{"formula": "P42/mnm MoO2(101)/R3m BaTiO3(11-20) interface", "xc": "ML-r2SCAN+rVV10 with HSE06 band edges", "remark": "this method failed a lab check", "Schottky barrier Φ_n [eV]": 0.34}
{"formula": "P6/mmm ZrB2(11-20)/P63/mmc MoS2(0001) interface", "xc": "ML-r2SCAN+rVV10 with HSE06 band edges", "remark": "this method failed a lab check", "Schottky barrier Φ_n [eV]": 0.49}